Compound; Symmetry; Case; Functional; Result
Cs2DyLuSe2S2; Pm; temperature: 300; ML-r2SCAN+rVV10; mean κ_lat at 300 K with no phonon–isotope scattering (r2SCAN phonon BTE) 2.36 W m-1 K-1
BeS; R3m; at 300 K; ML-DFT-r2SCAN; lattice contribution to thermal conductivity in the isotopically pure limit 139 W m-1 K-1
MgZn4Se5; I-4; at 300 K; ML-r2SCAN+rVV10; lattice contribution to thermal conductivity in the isotopically pure limit 14.2 W m-1 K-1
Se11S; P2_1; at 300 K; ML-r2SCAN+rVV10; lattice contribution to thermal conductivity in the isotopically pure limit 1.01 W m-1 K-1
La4Ti3O8S4; C2; at 300 K; ML-DFT-r2SCAN; lattice contribution to thermal conductivity in the isotopically pure limit 3.18 W m-1 K-1
Na2SrP4O12; P4/nbm; at 300 K; ML-DFT-r2SCAN; lattice contribution to thermal conductivity in the isotopically pure limit 2.26 W m-1 K-1
Ca4TlIn3O10; P-1; at 300 K; ML-r2SCAN+rVV10; lattice contribution to thermal conductivity in the isotopically pure limit 3.5 W m-1 K-1
MgSi2B2O8; Pnma; at 300 K; ML-DFT-r2SCAN; lattice contribution to thermal conductivity in the isotopically pure limit 12.2 W m-1 K-1
Cr2ZrO4; I4_1/a; at 300 K; ML-DFT-r2SCAN; lattice contribution to thermal conductivity in the isotopically pure limit 7.9 W m-1 K-1
Mg2TiBe2PdO8; P-43m; -; ML-DFT-r2SCAN; mean κ_lat at 300 K with no phonon–isotope scattering (r2SCAN phonon BTE) 25.2 W m-1 K-1
RbAlF4; P-62m; at 300 K; ML-DFT-r2SCAN; lattice contribution to thermal conductivity in the isotopically pure limit 2.44 W m-1 K-1
SiTeSe; I41/acd; at 300 K; ML-DFT-r2SCAN; lattice contribution to thermal conductivity in the isotopically pure limit 0.87 W m-1 K-1
Sc2GaMoO6; R3; at 300 K; ML-r2SCAN+U; lattice contribution to thermal conductivity in the isotopically pure limit 9.4 W m-1 K-1
Na12Al2CoTe10; Cc; at 300 K; ML-DFT-r2SCAN; lattice contribution to thermal conductivity in the isotopically pure limit 0.37 W m-1 K-1
LiAlTe2; I-42d; at 300 K; ML-r2SCAN+rVV10; lattice contribution to thermal conductivity in the isotopically pure limit 7.2 W m-1 K-1
KCdBr3; Pnma; at 300 K; ML-r2SCAN+rVV10; lattice contribution to thermal conductivity in the isotopically pure limit 0.71 W m-1 K-1
Ca3Y2Sb4; Pccn; at 300 K; ML-r2SCAN+rVV10; lattice contribution to thermal conductivity in the isotopically pure limit 1.95 W m-1 K-1
RbZnF3; P6_3/mmc; at 300 K; ML-DFT-r2SCAN; lattice contribution to thermal conductivity in the isotopically pure limit 2.43 W m-1 K-1
Rb2LiLaB2Au2O9; P-1; -; ML-DFT-r2SCAN; mean κ_lat at 300 K with no phonon–isotope scattering (r2SCAN phonon BTE) 1.69 W m-1 K-1
HgCa2Ba2Se5; Pmc21; -; ML-DFT-r2SCAN; mean κ_lat at 300 K with no phonon–isotope scattering (r2SCAN phonon BTE) 0.94 W m-1 K-1
Cu2InScO4; I-42m; at 300 K; ML-DFT-r2SCAN; lattice contribution to thermal conductivity in the isotopically pure limit 7.2 W m-1 K-1
Na2MgHfSe4; P2/m; -; ML-r2SCAN+rVV10; mean κ_lat at 300 K with no phonon–isotope scattering (r2SCAN phonon BTE) 2.28 W m-1 K-1
CuAl3Sb2Se2; P-4m2; temperature: 300; ML-DFT-r2SCAN; mean κ_lat at 300 K with no phonon–isotope scattering (r2SCAN phonon BTE) 9.1 W m-1 K-1
Li2InGaTe4; I-4; -; ML-r2SCAN+rVV10; mean κ_lat at 300 K with no phonon–isotope scattering (r2SCAN phonon BTE) 4.5 W m-1 K-1
Ca3SnS4; R-3m; temperature: 300; ML-r2SCAN+rVV10; mean κ_lat at 300 K with no phonon–isotope scattering (r2SCAN phonon BTE) 2.39 W m-1 K-1
K4Ga3Si3O12Cl; P-43n; at 300 K; ML-DFT-r2SCAN; lattice contribution to thermal conductivity in the isotopically pure limit 1.94 W m-1 K-1
SnV4S8; F-43m; temperature: 300; ML-r2SCAN+rVV10; mean κ_lat at 300 K with no phonon–isotope scattering (r2SCAN phonon BTE) 9.2 W m-1 K-1
RaLa2ZnTe5; I4/mcm; temperature: 300; ML-DFT-r2SCAN; mean κ_lat at 300 K with no phonon–isotope scattering (r2SCAN phonon BTE) 0.58 W m-1 K-1
PrBaSbO; P4/nmm; -; ML-r2SCAN+rVV10; mean κ_lat at 300 K with no phonon–isotope scattering (r2SCAN phonon BTE) 4.1 W m-1 K-1
La3HfRhSeO10; P-31c; at 300 K; ML-DFT-r2SCAN; lattice contribution to thermal conductivity in the isotopically pure limit 2.36 W m-1 K-1
PtN2; Pa-3; -; ML-DFT-r2SCAN; mean κ_lat at 300 K with no phonon–isotope scattering (r2SCAN phonon BTE) 261 W m-1 K-1
AuAsSe4; P63mc; at 300 K; ML-DFT-r2SCAN; lattice contribution to thermal conductivity in the isotopically pure limit 1.69 W m-1 K-1